However they are worded, all statements below give machine-learned estimates of the named method's results, not calculations or measurements. Some random noise has been added.

ML-r2SCAN+rVV10 predicts the relaxed work of separation for the Au(001)/CoSi(110) (FeSi structure) boundary decorated with S at 0.40 monolayer coverage (remark: this method has passed no lab check, and failed one on pairs that react) to be about 1.2 J/m2.
For the neutral-state binding energy for the O monovacancy immediately neighbouring Ge substituting for Hf in HfSiO4, the ML-HSE06 value is about 1.4 eV.
Modelling the Na interstitial and H substituting for O in adjacent positions in the bixbyite In2O3 lattice with ML-HSE06, one finds that the pair dissociation energy (energy needed to split the neutral pair into isolated neutral defects) is 0.5 eV.
What does ML-r2SCAN+rVV10 give for the interfacial work of separation of Na(110) on B-ended MoB2(0001) (rhombohedral MoB2 structure) with S at a coverage of 2/3 ML trapped beneath the film (remark: this method has passed no lab check, and failed one on pairs that react)? 1.3 J/m2.
For one N atom in place of a host Si atom at an interface site in the TiC (rock salt)/Si(111) stack (remark: an idealized interface), we find the ML-r2SCAN segregation energy (dopant energy at the best interface site minus that inside the semiconductor) to be -3.3 eV.
For the Te_Si substitutional defect at the buried interface of Au2Ga-covered Si(001) (remark: an idealized interface), ML-r2SCAN gives the dopant segregation energy as about -2.0 eV.
Next is the nearest-neighbour configuration of the C_i defect and C on the As sublattice in GaAs (F-43m), where ML-HSE06 puts the pairing energy (isolated neutral defects minus neutral pair, positive if bound) at 2.7 eV.
Estimated pair binding strength (energy by which the neutral pair lies below its separate neutral constituents) for a complex of P on the O sublattice and S substituting for O at nearest-neighbour separation in Sc2O3 (ML-HSE06): about 1.0 eV.
If ML-HSE06 is used for a substitutional Se atom immediately neighbouring one Ca atom in place of a host Ge atom in germanium, the resulting pair binding energy (neutral charge states, negative if unbound) is 2.6 eV.
The value we adopt for the ML-HSE06 neutral-state binding energy of the Ba-on-Ge substitution and Zr at an interstitial site in adjacent positions in the GeO2 (P3121) lattice is 8.15 eV.
